Values estimated by a neural network for possibly hypothetical materials (not calculations):

[ML-r²SCAN and r²SCAN+rVV10] hexagonal Cs2RbBi intermetallic (space group P6_3/mmc, No. 194): static relative permittivity = 13
[ML-r2SCAN] triclinic Na4P3Se4 (space group P-1, No. 2): static relative permittivity = 9
[ML-r²SCAN+U, with HSE06's ε∞] BFeO3 (space group R3c): static relative permittivity = 13
[ML-r2SCAN] Cs2Li2P2Se6 (space group P21/c): static relative permittivity = 7
[ML-r²SCAN and r²SCAN+rVV10] GaTe2Br (space group Pnma): static relative permittivity = 12
[ML-r²SCAN+U and HSE06] cubic N2H8NaCrF6 (space group Fm-3m, No. 225): static relative permittivity = 5.6
[ML-r2SCAN] tetragonal AgLa2LiO2S2 (space group P-4m2, No. 115): static relative permittivity = 21
[ML-r²SCAN and HSE06] trigonal IrSrTeO6 (space group P312, No. 149): static relative permittivity = 9